All values below are estimates from a machine-learned model of what the named method would give, not calculations or measurements. Some random noise has been added.

ML-predicted r2SCAN+rVV10 predicts the relaxed separation work (lower of the values for leaving the impurity on the film or on the substrate) for Au(111) in contact with B-ended NbB2(0001) (aluminium diboride structure) across an interface containing 3.0 atoms of B per square nanometre (remark: this method has passed no lab check, and failed one on pairs that react) to be 1.9 J/m2.
The ML-predicted r2SCAN+rVV10 interfacial work of separation for the NiAl(110)/CrB-type TaB(111) boundary decorated with Cl at a coverage of 1/4 ML (remark: this method has passed no lab check, and failed one on pairs that react) is 0.91 J/m².
[ML-predicted HSE06] The interstitial detachment energy (cost of moving the added interstitial far from the cluster, all species neutral) for one Au atom in an interstitial position added to a dopant-vacancy complex of composition N3V in Si (Fd-3m) is about 3.76 eV.
For Ru(0001) bonded to CuAl2-type Ni2B(101) with 13.4 atoms of C per square nanometre in between (remark: not checked against measurements), the film-substrate work of separation (including relaxation, with the impurity remaining on the surface where it is more stable) at the ML-predicted r2SCAN level of theory is 3.2 J/m².
The complex binding energy (sum of the two neutral formation energies minus that of the neutral pair) that ML-predicted HSE06 assigns to Fe at an interstitial site and the Pd_i defect on neighbouring sites in silicon is 0.9 eV.
Using ML-predicted HSE06, we find that the neutral-state binding energy for a complex of Nb at a site normally held by Ge and the Nb-on-Si substitution at nearest-neighbour separation in SiGe, ordered as zinc blende (the real alloy is random) is about 0.9 eV.
